Values estimated by a neural network for materials that may not exist:

| compound | symmetry | case | theory | tunnelling percent of conductivity |
|---|---|---|---|---|
| C2NiO5 | Pbcn, orthorhombic | at T = 300 K | ML-DFT-r2SCAN | 4.6 |
| N2ORa3Zn | P4/mmm, tetragonal | at T = 300 K | ML-DFT-r2SCAN | 13.4 |
| CaIn2Te4 | I-42m, tetragonal | at T = 300 K | ML-r2SCAN+rVV10 | 5.5 |
| Ge16OSe8Te7 | P3m1, trigonal | at T = 300 K | ML-r2SCAN+rVV10 | 17.7 |
| Mg2O4Pd | P4122, tetragonal | at T = 300 K | ML-DFT-r2SCAN | 1.3 |
| GeO12Pb6Sr | C222, orthorhombic | at T = 300 K | ML-DFT-r2SCAN | 36.9 |
| nickel germanate | Imma, orthorhombic | at T = 300 K | ML-r2SCAN+U | 1.2 |
| barium tetragermanate | P2/c, monoclinic | at T = 300 K | ML-r2SCAN+U | 13.9 |
| H3KNi | Pm-3m, cubic | at T = 300 K | ML-DFT-r2SCAN | 0.9 |
| RbS4SiTm | P212121, orthorhombic | at T = 300 K | ML-r2SCAN+rVV10 | 11.3 |
| copper(II) tetrafluoroborate | C2/m, monoclinic | at T = 300 K | ML-r2SCAN+U | 23.4 |
| ordered Sr0.8Ca0.2H2 | I4/m, tetragonal | at T = 300 K | ML-DFT-r2SCAN | 3.0 |